Machine-learning estimates, not calculations

| compound | functional | remark | ideal work of separation [J/m^2] |
|---|---|---|---|
| cubic MgPd(110) grown on orthorhombic Si$_{2}$N$_{2}$O(010) | surrogate r2SCAN+rVV10 | this method failed a lab check: work of separation | 2.2 |
| Ir(111) on IrO2(110) (rutile structure) | surrogate r2SCAN+rVV10 | this method has passed no lab check, and failed one on pairs that react | 2.3 |
| hexagonal PtSb(10-11) grown on cubic ZnSe(111)B | surrogate r2SCAN+rVV10 | this method failed a lab check: work of separation | 1.2 |
| Fm-3m Pd(111) on I-42d ZnSiAs2(100) | surrogate r2SCAN+rVV10 | this method failed a lab check: work of separation | 2.6 |